Machine-learning estimates, not calculations

SrRuO₃(010) [Pnma]/WS₂(0001) [P6₃/mmc] stack
functional: surrogate r2SCAN+rVV10
remark: this method failed a lab check: work of separation
work of separation: 0.76 J m⁻²

SrNb₄O₆(001) [P4/mmm]/V₃S(110) [I4̄2m] stack
functional: surrogate r2SCAN+rVV10
work of separation: 1.82 J m⁻²

Al(111) [Fm3̄m]/BaBiO₃(001) [C2/m] stack
functional: surrogate r2SCAN+rVV10
remark: this method failed a lab check: work of separation
work of separation: 1.51 J m⁻²

Cmcm ZrGe2(010) on I4/mmm Sr3Ti2O7(001)
functional: surrogate r2SCAN+rVV10
remark: this method failed a lab check: work of separation
work of separation: 2.37 J m⁻²

PaAs₂(001) [P4/nmm]/Co(0001) [P6₃/mmc] stack
functional: surrogate r2SCAN+rVV10
work of separation: 2.78 J m⁻²

Li₂O(111) [Fm3̄m]/NaLuS₂(101̄4) [R3̄m] stack
functional: surrogate r2SCAN+rVV10
work of separation: 0.61 J m⁻²

AlTi₄N₃(0001) [P6₃/mmc]/Ta₂N(0001) [P3̄1m] stack
functional: surrogate r2SCAN+rVV10
work of separation: 6.24 J m⁻²

Nb₅Te₄(100) [I4/m]/NiSi₂(110) [Fm3̄m] stack
functional: surrogate r2SCAN+rVV10
work of separation: 0.68 J m⁻²

Pd₃Te₂(010) [Cmcm]/La₂BiO₂(103) [I4/mmm] stack
functional: surrogate r2SCAN+rVV10
work of separation: 1.28 J m⁻²

ThN(111) [Fm3̄m]/ThGe(100) [Fm3̄m] stack
functional: surrogate r2SCAN+rVV10
work of separation: 2.35 J m⁻²

Sn-terminated SrSnO₃(010)–Rh(001) interface
functional: surrogate r2SCAN+rVV10
remark: this method failed a lab check: a work of adhesion's change between two substrates
work of separation: 2.32 J m⁻²

ZnIn₂Te₄(100) [I4̄]/Ba₂PbO₄(001) [I4/mmm] stack
functional: surrogate r2SCAN+rVV10
work of separation: 0.37 J m⁻²

Th₂N₂Te(103) [I4/mmm]/BaTiO₃(210) [P4mm] stack
functional: surrogate r2SCAN+rVV10
work of separation: 1.94 J m⁻²

FeNi(101) [P4/mmm]/Sm₂O₂Te(101) [I4/mmm] stack
functional: surrogate r2SCAN+rVV10
remark: this method failed a lab check: work of separation
work of separation: 1.52 J m⁻²

ZnP₂(001) [P4₃2₁2]/Sr₃BiN(110) [Pm3̄m] stack
functional: surrogate r2SCAN+rVV10
work of separation: 0.82 J m⁻²

Ho(0001) [P6₃/mmc]/Sc₃InN(111) [Pm3̄m] stack
functional: surrogate r2SCAN+rVV10
work of separation: 2.78 J m⁻²

Pm-3m Ni3Si(100) on R-3m NaTmS2(10-14)
functional: surrogate r2SCAN+rVV10
remark: this method failed a lab check: work of separation
work of separation: 2.01 J m⁻²

Au(111) [Fm3̄m]/VTc(111) [Pm3̄m] stack
functional: surrogate r2SCAN+rVV10
work of separation: 3.26 J m⁻²

NbP(103) [I4₁md]/Pd₄Se(100) [P4̄2₁c] stack
functional: surrogate r2SCAN+rVV10
work of separation: 3.31 J m⁻²

TiB(101) [Pnma]/Cu(111) [Fm3̄m] stack
functional: surrogate r2SCAN+rVV10
work of separation: 3.63 J m⁻²

CaTiO₃(010) [Pnma]/SrAgP(101̄0) [P6₃/mmc] stack
functional: surrogate r2SCAN+rVV10
work of separation: 0.69 J m⁻²

BiI₃(011̄2) [R3̄]/Cu₂CdSnTe₄(101) [I4̄2m] stack
functional: surrogate r2SCAN+rVV10
work of separation: 0.32 J m⁻²

KYS₂(0001) [R3̄m]/CdZnTe₂(100) [P4̄m2] [zincblende (110)] stack
functional: surrogate r2SCAN+rVV10
work of separation: 0.22 J m⁻²

P-62m CaP(10-10) on Fm-3m MnS(100)
functional: surrogate r2SCAN+rVV10
work of separation: 1.09 J m⁻²